According to ML-r2SCAN, C7H8AgN5O3 (P-1) has a direction-averaged phonon thermal conductivity of the isotopically pure crystal at 300 K from the Boltzmann transport equation with r2SCAN of 1.1 W/m·K.

According to ML-r²SCAN+rVV10, Cs2NpPuS4 (P2/m) has a valence-band hole effective mass of 1.0 m₀.

According to ML-r²SCAN+rVV10, Hf(0001) on Ta3N5(011) (pseudobrookite structure) (remark: this method failed a lab check) has a separation work of 3.3 J/m².

At the ML-r²SCAN+rVV10 level, a film of Zn(0001) on Sr2TiO4(001) (K2NiF4 type) (remark: this method failed a lab check) shows a separation work of 0.8 J/m².

At the ML-r2SCAN level, Hf4Sn3MoO17 (P1) shows a valence-band hole effective mass of 4 m₀.

At the ML-r²SCAN+rVV10 level, Bi2ZrS5 (Cmcm) shows a valence-band hole effective mass of 0.6 m₀.

According to ML-r2SCAN, a (110)-oriented surface of BiPdIr2O6 (Cmmm) has an E_vac − EF of 4.7 eV.

According to ML-r²SCAN+rVV10 with HSE06 band edges, NaMgAs(101) deposited on SnS2(0001) has a valence band offset Ev(NaMgAs) − Ev(SnS2) of 1.8 eV.

According to ML-PBEsol, a (310)-oriented surface of trititanium aluminide (Ti3Al) (Pm-3n) has an E_vac − EF of 3.9 eV.

According to ML-r²SCAN+rVV10, glassy Se-Ge-Te (20 at.% Ge and 14 at.% Te, balance Se) (remark: a learned potential made the glass) has a density of 4.4 g cm⁻³.

According to ML-HSE06, Rb6SnCl8 (Fm-3m) has an estimated bandgap energy of 4.5 eV.

According to ML-r²SCAN with HSE06 band edges, a VRh3 contact to 6H-SiC(0001) (remark: this method failed a lab check) has an n-type barrier height of 1.6 eV.

According to an ML model of a dielectric-dependent hybrid with spin–orbit coupling, Sr0.5Pb0.5Ti0.25Ge0.75O3/La0.5Y0.5ScO3 on SrZr0.25Ti0.75O3(001) (remark: this method failed a lab check) has a valence band offset Ev(Sr0.5Pb0.5Ti0.25Ge0.75O3) − Ev(La0.5Y0.5ScO3) of 0.7 eV.

At the ML-HSE06 level, a (11-28)-oriented surface of Sr2CuZn2P3 (P63/mmc) (from the bulk band edges) shows an ionization potential of 3.3 eV.

According to ML-r2SCAN, a (010)-oriented surface of KP2N7O6 (P-1) (from the bulk band edges) has an ionization potential of 7.4 eV.

At the ML-r2SCAN level, a (100)-oriented surface of RbAu3Si4 (P4/mmm) shows a γ_surf of 0.5 J/m².

According to ML-r2SCAN, Cu6GeTe4WSe4 (P63mc) (at a temperature of 300 K) has a monoisotopic lattice thermal conductivity of 4 W/m·K.

According to ML-r2SCAN, a (101)-oriented surface of Rh6IrZn (C2/m) has an E_vac − EF of 4.9 eV.

At the ML-r²SCAN+D3 level, glassy Se-Sb-Si-Ge (22 at.% Sb, 13 at.% Si and 10 at.% Ge, balance Se) (remark: a learned potential made the glass) shows a ΔEf of -0.2 eV per atom.

According to ML-r2SCAN, a (0001)-oriented surface of SrSn3O4 (P-62c) (from the bulk band edges) has an ionization potential of 5.0 eV.

At the ML-r²SCAN with HSE06 band edges level, Si_V in lithium metavanadate (LiVO3) (R3c) (remark: further charges may be stable) shows a (0/−) charge transition level above the VBM of 1.5 eV.

According to ML-r2SCAN, thallium dihydrogen phosphite (TlH2PO3) (Pna21) has a valence-band hole effective mass of 2.4 m₀.

According to ML-r²SCAN+rVV10, Rb2NbSeBr5 (I4mm) has a valence-band hole effective mass of 1.4 m₀.

According to ML-r2SCAN, K6Ca2La5In5O20 (P-1) has an electron band mass of 0.5 m₀.